Mg3Ta3In6Sn8 (No. 36), neutral tantalum vacancy; ML-r2SCAN meta-GGA; change in net magnetic moment per vacancy: 0.00 μ_B
Pd2Pt2Cu (No. 166); ML-r2SCAN meta-GGA; Poisson's ratio: 0.36
AcLuSi13H6S15 (No. 2); ML-r2SCAN+rVV10; n-type DOS effective mass: 2.4 m0
Ti6SbAsP (No. 166); ML-r2SCAN meta-GGA; ρλ: 21 ×10⁻¹⁶ Ω m²
FrKNa2Te2 (No. 99); ML-r2SCAN+rVV10 shifted to the HSE06 gap; direct absorption edge (α = 10 μm⁻¹): 3.6 eV
Fe16Zn3Sn5 (No. 123); ML-r2SCAN meta-GGA; magnitude of the spin polarization at the Fermi level: 35 %
C18H18SiSn (No. 2); ML-r2SCAN+rVV10 shifted to the HSE06 gap; zero-frequency electronic birefringence Δn(0): 0.09
PS3Cl (No. 4); ML-r2SCAN + spin-orbit coupling; spin-splitting strength α in the conduction band: 0.075 eV Å
Lu5Mo2O12 (No. 12); ML-r2SCAN+rVV10; largest atom-resolved magnetic moment: 0.35 μ_B
K2VF7 (No. 14); ML-r2SCAN meta-GGA; elastic stiffness C13: 18 GPa
Y2MnRh4P3 (No. 115); ML-r2SCAN meta-GGA; elastic stiffness C44: 67 GPa
RbNa4Hg3F12 (No. 204); ML-r2SCAN meta-GGA; formation enthalpy with spin-orbit coupling: -2.2 eV atom⁻¹